Ba3Yb2In12Pd5 (Immm)
functional: ML-r2SCAN meta-GGA
intrinsic resistivity at 300 K: 46.3 uOhm cm

SbTb (Fm-3m)
functional: ML-r2SCAN meta-GGA
intrinsic resistivity at 300 K: 22.4 uOhm cm

YZnZr$_{2}$ (P4mm)
functional: ML-r2SCAN meta-GGA
intrinsic resistivity at 300 K: 62 uOhm cm

MgIn (P6/mmm)
functional: ML-r2SCAN meta-GGA
intrinsic resistivity at 300 K: 9.2 uOhm cm